The following values are all machine-learning estimates of the named functional's results, rather than calculations or measurements. Some random noise has been added.

The surrogate HSE06 hybrid DFT association energy for neutral defects (energy cost of separating the pair) for As on Si's site next to Y on Si's site in diamond cubic Si (Fd-3m) is about 1.9 eV.
The surrogate HSE06 hybrid DFT result for the capture energy (drop in energy on adding one neutral interstitial to the neutral cluster) of a single cobalt interstitial held at the InV complex in Ge is 2.6 eV.
The complex binding energy (neutral defects, isolated defects minus complex) for the (S_Si–Mn_Ge) defect complex in zincblende SiGe (ordered alloy), according to surrogate HSE06 hybrid DFT, is 2.4 eV.
The binding energy (positive if they attract) (between neutral defects) obtained with surrogate HSE06 hybrid DFT for the (Sb_{Ge} + Sc_{Si}) complex in zinc-blende Si0.5Ge0.5 (#216, modeled as an ordered alloy) is 1.69 eV.
The surrogate HSE06 hybrid DFT value of the interstitial trapping energy for niobium at an interstitial site held at a vacancy with one Mg on neighbouring lattice sites in diamond-cubic Ge (Fd-3m) (remark: all defects neutral) is 2.3 eV.
What does surrogate HSE06 hybrid DFT give for the binding energy of the complex for neutral defects (positive if bound) of the niobium interstitial complexed with a silicon vacancy (Nb$_\text{i}$–V$_\text{Si}$) in silicon-I? 2.6 eV.
With the surrogate HSE06 hybrid DFT functional, the E$_b$ (positive if bound) for neutral defects for Ca on Ge's site next to Fe on Ge's site in zinc-blende SiGe (F-43m, an ordered alloy) works out to about 1.3 eV.
Note on a Ru–Mo defect pair (Ru_Ge–Mo_i) in Ge: binding energy (positive if they attract) (between neutral defects) with surrogate HSE06 hybrid DFT is 2.0 eV.
